These calculated values have been blurred a little, so none is exact.

[approximate DFT-r2SCAN] The work of adhesion Wad for rigid separation for a crystalline NbTiN2/amorphous Al2O3 gate stack (remark: a learned potential made the glass) is about 1.2 J/m^2.
The approximate DFT-r2SCAN result for the partition energy E_part (in In0.5Al0.5As − in InP) of Zn incorporated on Al or In sites at the In0.5Al0.5As/InP(001) heterojunction interface (2D concentration of 1.43×10¹⁴ atoms per cm²) is about -0.03 eV.
For Tl_Ge or Tl_Si at the Si0.5Ge0.5/Si(110) interface (2D concentration of 1.19×10¹⁴ atoms per cm²) (remark: the alloy is an ordered stand-in), the approximate DFT-r2SCAN impurity energy in bulk Si0.5Ge0.5 relative to bulk silicon is about -0.10 eV.
The approximate r2SCAN+rVV10 with HSE06 band edges value of the valence band discontinuity ΔEv (positive if higher in BiBrTe) for a vertical PtS2/BiBrTe heterostructure of monolayers (remark: this method failed a lab check: barrier for holes) is about 1.11 eV.
At the approximate DFT-r2SCAN level, the trap level Et − Ev (0/2+) for the In_{Cd}–H_{i} center in zinc-blende cadmium telluride (F-43m) is 0.33 eV.
Property: [0 0 1] migration barrier; system: interstitial Pd (Pd_{i}) diffusion in polar orthorhombic hafnium oxide (neutral); approximate DFT-r2SCAN value: 1.30 eV.
For a Σ17(530) boundary in copper whose small-volume substitutional site is occupied by sulfur, approximate r2SCAN (VASP, on a learned potential's structure, cutoff ev: 450, mesh ang: 32) gives the per-defect segregation energy as -0.99 eV.
Using approximate DFT-r2SCAN, we find that the complex binding energy for Pd_{Si} (q = -1) + H_{i} (q = +1) ⇌ (Pd_{Si}-H_{i}) (q = 0) (positive means attraction) for Pd on Si's site next to interstitial H in diamond cubic Si (Fd-3m) is 1.8 eV.
Within approximate DFT-HSE06, the complex binding energy for neutral pair from neutral constituents (positive means attraction) for the C_{Si}–N_{i} center in 4H-silicon carbide (remark: C_Si–N_i(0) can rearrange into a lower defect; C_Si–N_i can rearrange into a lower defect; N_i can rearrange into a lower defect) comes to 2.0 eV.
Note on cubic PrN(100) with a monoclinic NdSe2(100) overlayer (remark: 4f levels left out): conduction band discontinuity ΔEc (positive if higher in NdSe2) with approximate r2SCAN+rVV10 with HSE06 band edges is -0.1 eV.
